Compound & Space group & System & Method & Remark & Result \\
\hline
cubic Sc2In6Fe4Ir & F-43m, #216 & - & ML-r2SCAN & - & universal anisotropy index 0.4 \\
orthorhombic CsSr21Sm2RuO26 & Pmmm, #47 & - & ML-r2SCAN & - & electron polaron mass 3.7 m_e \\
monoclinic PZT 75/25 & Pm, #6 & T = 300 K & ML-r2SCAN & - & tunnelling percent of conductivity 42 \\
tetragonal V5Zn4Pt & P4/mmm, #123 & - & ML-r2SCAN & - & log moment slope with log volume 3.3 \\
monoclinic ScP2Mn & C2/m, #12 & - & ML-r2SCAN & - & size of the spin polarisation at Fermi level 0 % \\
zinc orthostannate (010) [spinel (110)]/Ba2ZrS4(001) heterostructure & - & - & ML-r2SCAN+rVV10 with HSE06 band edges & - & conduction offset (film less substrate) 0.6 eV \\
monoclinic Hg4TeSeS6 & C2/m, #12 & - & ML-r2SCAN+SOC & - & r2SCAN gap with the coupling 1.0 eV \\
Li6Sc2In3Bi3Se15 & P-1 & at 300 K & ML-r2SCAN & - & lattice thermal conductivity (c) 0.8 W/(m K) \\
tetragonal ScHfCu & I4mm, #107 & - & ML-r2SCAN & - & cohesive energy 4.9 eV/atom \\
cubic Mo3NiMnN & P213, #198 & - & ML-r2SCAN & - & reflectance (633 nm) 62 % \\
Im-3m Ta(100) on Cmcm Ta3N5(110), fit 3 & - & - & ML-r2SCAN+rVV10 & - & interface dipole -0.3 eV \\
rhombohedral Al7Te10 & R32, #155 & - & ML-r2SCAN & - & r2SCAN gap without the coupling 1.9 eV \\
MgRu2GeO6 & R3 & - & ML-r2SCAN+U & - & universal anisotropy index 0.3 \\
orthorhombic barium hydride & Pnma, #62 & - & ML-r2SCAN & - & transverse sound speed 2.2 km/s \\
TlPF6 & R-3 & - & ML-r2SCAN+rVV10 & - & volume 14 Å³/atom \\
tetragonal Ba3Ga2O6 & I4/mmm, #139 & Mg_Ga defect, at the allowed chemical potentials that minimize its formation energy & ML-r2SCAN with HSE06 band edges & further charges may be stable & formation energy with Fermi level at valence band top (charge 0) 1.0 eV \\